C22H12S4 (C2/c) | ML-r²SCAN+rVV10 | predicted lowest direct bandgap: 1.73 eV